Neural-network predictions for known or invented materials:

Calculations on P21/m HfS3(001) on F-43m AlP(110) with ML-r²SCAN+rVV10 with HSE06 band edges yield a valence offset (film less substrate) of -0.6 eV. Calculations on Mgᵢ migration in orthorhombic MgSiN₂ (space group Pna2₁) (ion charge: 2, path: the easiest) with ML-r²SCAN on a learned potential's paths yield a migration barrier of 0.5 eV. Calculations on a-(HfO₂)₀.₆₁₇(P₂O₅)₀.₂₃₅(TiO₂)₀.₁₄₈ with ML-r²SCAN with HSE06's shift (remark: a learned potential made the glass; this method failed a lab check) yield a predicted Tauc gap of 4.4 eV. With ML-hybrid DFT (HSE06), we obtain for cubic Ti₆IrSb (titanium iridium antimonide) (space group Pm3̄) a predicted band gap of 0.0 eV. Calculations on the point defect S_Si in tetragonal ZrHfSi₂O₈ (space group I4̄m2) with an ML model of the study of a defect (r²SCAN, against HSE06's band edges) (remark: further charges may be stable) yield a defect's formation energy in mid-gap, under the growth that favours it of 1.7 eV. With ML-DFT (r2SCAN), we obtain for the (31̄2̄1) surface of rhombohedral Sr₂Nb₃Al₉O₂₂ (strontium niobium aluminum oxide) (space group R3̄) an ionization energy of 3.8 eV. With ML-r²SCAN+rVV10, we obtain for a-(Nb₂O₅)₀.₃₈₉(TiO₂)₀.₆₁₁ (remark: a learned potential made the glass) a density of 4.2 g/cm³. With ML-r²SCAN+rVV10 with HSE06 band edges, we obtain for the 4H-structured SiC(101̄0)/Pd(001) interface an electron barrier of 2.0 eV. Calculations on the Ru impurity in HCP Co at T = 550 K with ML-DFT (r2SCAN) yield a free energy of segregation to grain boundaries of -0.2 eV. Calculations on a stack with a mixed oxide of yttrium (75%) and silver (25%) between amorphous SiO₂ and amorphous HfO₂ with ML-DFT (r2SCAN) (remark: a learned potential made the glass; this method failed a lab check; the HfO2 is largely crystalline) yield a threshold shift of -0.70 V. With ML-HSE06 with spin-orbit coupling where it matters, over all directions, we obtain for AgIn2AsSe2 (space group I-4m2) a mean electron effective mass of 0.06 m_e. Calculations on Ga₀.₈₁₂₅Al₀.₁₈₇₅P/Al₀.₄₃₇₅Ga₀.₅₆₂₅As₀.₇₅Sb₀.₂₅, (001) orientation, at the in-plane lattice constant of GaAs with ML-HSE06+SOC (remark: this method failed a lab check) yield an electron barrier from the first layer into the second of 0.3 eV.